a Rh(111) coating on orthorhombic perovskite-structured NaTaO3(120) was studied in ML-r²SCAN+rVV10 with HSE06 band edges, where its n-SBH equals 0.72 eV. a TiAl(101) coating on Ga2O3(01−12) (corundum type) was studied in ML-r²SCAN+rVV10 with HSE06 band edges, where its n-SBH equals 0.51 eV. Within ML-r²SCAN+rVV10 with HSE06 band edges, a Pt(001) coating on olivine-structured BeAl2O4(100) is found to have an n-SBH of 5.72 eV. Within ML-r²SCAN+rVV10 with HSE06 band edges, a CuZn(110) coating on rock salt-structured NaCl(110) is found to have an n-SBH of 2.98 eV.